Q: What does ML-r2SCAN + spin-orbit coupling give for ordered BaMg0.5Hg0.5As3 [P212121, no. 19]?
A: The conduction spin splitting is 0.3 meV.

Task: estimate the ML-r2SCAN + spin-orbit coupling result for SrSn(SO4)3 [Pcca, no. 54].
Answer: conduction spin splitting 0.0 meV

Task: estimate the ML-r2SCAN + spin-orbit coupling result for SmVO4 (samarium orthovanadate) [P63, no. 173].
Answer: conduction spin splitting 0.0 meV

Task: estimate the ML-r2SCAN + spin-orbit coupling result for Na7Cd3Br13 [I4/mcm, no. 140].
Answer: conduction spin splitting 0.0 meV

Q: What does ML-r2SCAN + spin-orbit coupling give for C10H19Mg2P3 [P21, no. 4]?
A: The conduction spin splitting is 0.0 meV.

Q: What does ML-r2SCAN + spin-orbit coupling give for NaPaGeO5 [C2/c, no. 15]?
A: The conduction spin splitting is 0.0 meV.

Q: What does ML-r2SCAN + spin-orbit coupling give for KTaO2 [P63/mmc, no. 194]?
A: The conduction spin splitting is 0.0 meV.

Task: estimate the ML-r2SCAN + spin-orbit coupling result for Sc2H2BrCl3 [P3m1].
Answer: conduction spin splitting 3.8 meV